According to ML-r²SCAN, Rb7Li7Sb2Se4 (I4/mmm) (remark: without LO-TO splitting) has a highest phonon wavenumber at q = 0 (without LO–TO splitting) of 414 cm^-1.

At the ML-r²SCAN+rVV10 level, C6H8N4 (C222, no. 21) (remark: without LO-TO splitting) shows a highest phonon wavenumber at q = 0 (without LO–TO splitting) of 3412 cm^-1.

At the ML-r²SCAN+U level, Ac3Al2RhO9 (P-3m1, no. 164) (remark: without LO-TO splitting) shows a highest phonon wavenumber at q = 0 (without LO–TO splitting) of 769 cm^-1.

According to ML-r²SCAN+U, Mg4SiSn2GeO12 (R3, no. 146) (remark: without LO-TO splitting) has a highest phonon wavenumber at q = 0 (without LO–TO splitting) of 768 cm^-1.